Predictions of a model fitted to DFT for materials that may not exist (not first-principles results).

| formula | symmetry | theory | interband ε2 (1.25 eV) |
|---|---|---|---|
| ZrNi2Ru3 | P4/mmm | ML-r2SCAN | 53.7 |
| monoclinic Sr-Mg-Bi compound SrMg3Bi2 | C2/m, no. 12 | ML-r2SCAN+rVV10 | 12.8 |
| hexagonal Sn-Ni-In compound Sn3NiIn5 | P-62m, no. 189 | ML-r2SCAN | 57.2 |
| monoclinic Cd3Ni2Sb4 (cadmium nickel antimonide) | C2/m, no. 12 | ML-r2SCAN | 31.9 |
| YMnIn5 | P4/mmm | ML-r2SCAN | 38.3 |
| orthorhombic CoLa2Rh2Sc2Zn2 | Cmmm, no. 65 | ML-r2SCAN | 29.5 |
| BaZr2Zn3Ga3Ru3 | C2 | ML-r2SCAN | 25.8 |
| hexagonal Hf2PSe | P63/mmc, no. 194 | ML-r2SCAN | 25.3 |
| monoclinic Ni-Mn-Au compound Ni2Mn5Au4 | P2/m, no. 10 | ML-r2SCAN | 27.0 |
| Ta2FeIr2 | I4/mmm | ML-r2SCAN | 27.6 |
| hexagonal Ca3RhIn3Ge2 (calcium rhodium indium germanide) | P-62m, no. 189 | ML-r2SCAN | 19.9 |
| hexagonal La-Mg compound LaMg3 | P63/mmc, no. 194 | ML-r2SCAN | 31.9 |
| CaY3B8Rh8W2 | I-4m2 | ML-r2SCAN | 24.6 |
| orthorhombic GdNi4Ge (gadolinium nickel germanide) | Cmmm, no. 65 | ML-r2SCAN | 31.8 |
| Er6Al2O | Fm-3m | ML-r2SCAN | 28.7 |
| cubic Ca-Ru compound CaRu2 | Fd-3m, no. 227 | ML-r2SCAN | 49.8 |
| orthorhombic AsP3ScZr3 | Amm2, no. 38 | ML-r2SCAN | 15.7 |
| Sc3Pt4In4 | Immm | ML-r2SCAN | 32.9 |
| orthorhombic Ta3RuN (tantalum ruthenium nitride) | Cmcm, no. 63 | ML-r2SCAN | 34.0 |
| Bi2W5S | Pbam | ML-r2SCAN | 20.3 |
| monoclinic Ca-Ni compound Ca5Ni4 | C2/m, no. 12 | ML-r2SCAN | 21.1 |
| tetragonal Ti-Co-Pt compound TiCoPt3 | I4mm, no. 107 | ML-r2SCAN | 37.8 |
| Ca2Ag6In | P-3m1 | ML-r2SCAN | 30.7 |
| tetragonal Mn-Pt-Cu compound MnPt15Cu4 | P4/mmm, no. 123 | ML-r2SCAN | 39.5 |
| tetragonal Ba2Pd3AuSb4 (barium palladium gold antimonide) | P-4m2, no. 115 | ML-r2SCAN+rVV10 | 18.0 |
| orthorhombic Co-Ir compound CoIr2 | Cmcm, no. 63 | ML-r2SCAN | 66 |
| orthorhombic Ag3Bi2F (silver bismuth fluoride) | Cmcm, no. 63 | ML-r2SCAN+rVV10 | 19.0 |
| Zr5Sc6H4C6N3 | Imm2 | ML-r2SCAN | 6.6 |
| trigonal As5Ge4Mo3Si2Zr6 | P3m1, no. 156 | ML-r2SCAN | 23.9 |
| trigonal Ba-Mo-Pd-Ga compound BaMoPd2Ga2 | P-3m1, no. 164 | ML-r2SCAN | 20.8 |
| hexagonal InSi2TeZr4 | P-6m2, no. 187 | ML-r2SCAN | 23.6 |
| Bi12Pd5In | Immm | ML-r2SCAN | 45.5 |